These calculated values have been blurred a little, so none is exact

* monoclinic HfO2 (P21/c), nearest-neighbour configuration of one Lu atom in place of a host Hf atom and the Sc_Hf substitutional defect: approximate HSE06 binding energy (positive if they attract) (Lu_Hf(0) + Sc_Hf(0) → Lu_Hf–Sc_Hf(0)) 0.34 eV
* Ga2O3 (C2/m), vacancy-mediated B diffusion, β-phase, on Ga's site, paired with a vacancy of Ga, charge -3: approximate r2SCAN long-range migration barrier (along [0 1 0]) 2.11 eV
* θ-Al2O3, Au atom at an interstitial site, q = -1: approximate r2SCAN (remark: In r2SCAN a form with the displaced host atom further from the guest, or the host further rearranged, lies up to 0.5 eV below the lowest compact form) migration barrier (along [0 1 0]) 1.18 eV
* c-Si, In_Si-Sn_Si complex: approximate HSE06 fixed-charge binding energy (q = 0) -0.53 eV